Properties predicted by machine learning for real and hypothetical materials.

[ML-HSE06] Fr2BeF4 [Pnma], (110) surface, from the bulk band edges: ionization potential = 8.45 eV
[ML-r2SCAN] AlGa7Fe7CuO24 [Pba2], neutral Al vacancy, Al-rich: formation energy = 10.51 eV
[ML-r2SCANh] SnZnAg2TeSe3 [Cm] (remark: without LO-TO splitting): highest zone-center phonon = 229 cm-1
[ML-r2SCAN+rVV10] bilayer Zr2AsS2 (remark: this method failed a lab check): work of separation = 0.330 J/m²
[ML-HSE06] LiVS3 [R3c]: electronic permittivity = 12.7
[ML-r2SCAN+rVV10 with HSE06 band edges] Ag(001) deposited on ZnGa2O4(001) (spinel type): electron barrier = 1.02 eV
[ML-r2SCAN] Ba3Zn8 intermetallic [Immm]: shear modulus = 11.1 GPa
[ML-r2SCAN+rVV10] black arsenic, dilute substitutional boron dopant (B_As): heat of solution from its element = 1.34 eV
[ML-r2SCAN on a learned potential's paths] HfZrSi (hafnium zirconium silicide) [I4/mmm], silicon diffusion via vacancies, path: the easiest: migration barrier = 1.80 eV
[ML-r2SCAN] Y15Zr2GaFe3 intermetallic [Cm]: estimated band gap = 0.00 eV
[ML-r2SCAN] fcc copper, isolated Si impurity: heat of solution from its element = -0.22 eV
[ML-r2SCAN] amorphous silicon germanium aluminum oxide (Ge/(Si+Ge+Al) = 0.21, Al/(Si+Ge+Al) = 0.1) (remark: a learned potential made the glass): static dielectric constant = 4.36